S on Ga's site in Ga2TeSO in I4/mmm was studied in ML-r2SCAN+rVV10 with HSE06 band edges (remark: further charges may be stable), where its acceptor ionization energy (0/1−) equals 0.7 eV.

BiSc8S4 in I4/m was studied in ML-r2SCAN, where its bulk elastic modulus equals 74 GPa.

Within ML-r2SCAN on a learned potential's paths, Y diffusion via vacancies in Y (yttrium) in Im-3m (path: the easiest) is found to have a migration energy ΔEm of 0.4 eV.

a RuB2 contact to AlN(000-1) was studied in ML-r2SCAN with HSE06 band edges (remark: this method failed a lab check), where its barrier height ΦBn equals 1.8 eV.

Within ML-RPBE, Mo3Al(2 2 1) surface in Pm-3n is found to have a RPBE ΔE_ads(*H) of -0.8 eV.

YSi2(001) (I41/amd)/BeAl2O4(010) (Pnma) was studied in ML-r2SCAN+rVV10 with HSE06 band edges (remark: this method failed a lab check), where its barrier height ΦBn equals 3.2 eV.

Within ML-r2SCAN, an Y contact to InGaP2(110) is found to have an interface energy of -3.7 J/m2.

a-Ge0.37Ga0.34Se0.15Te0.14 was studied in ML-r2SCAN+rVV10 (remark: a learned potential made the glass), where its energy of formation ΔEf equals -0.1 eV per atom.

Tm2Ti4Ni9O20(0 0 1) surface in Cmcm (from the bulk band edges) was studied in ML-r2SCAN (remark: 4f levels left out), where its ionization energy equals 5.3 eV.

Ni11OsP4(0 1 0) surface in P1 was studied in ML-RPBE, where its RPBE ΔE_ads(*O) equals 0.5 eV.

Within an ML model of a dielectric-dependent hybrid with spin–orbit coupling, SrHfO3/PbHfO3 on CaGeO3(001) (remark: this method failed a lab check) is found to have a CBO (PbHfO3 relative to SrHfO3) of -2.0 eV.

Within ML-r2SCAN+rVV10, Nd3Si3AgPd2Se13 in P-1 (remark: without LO-TO splitting) is found to have a top zone-centre optical mode of 487 cm^-1.

A (10-10) slab of BaGe4O9 (barium tetragermanate) in P321 (from the bulk band edges) was studied in ML-HSE06, where its ionization energy equals 9.2 eV.

Within ML-r2SCAN, GaP5O14 in C2/c (at 300 K) is found to have a lattice thermal conductivity κ_pure of isotopically pure material of 1.8 W/m-K.

K2Tl2Se2S in C2/m was studied in ML-r2SCAN+rVV10, where its G equals 9 GPa.

Within ML-r2SCAN, an Y3Si gate electrode on a-HfO2 (remark: a learned potential made the glass; this method failed a lab check) is found to have an effective work function of 3.3 eV.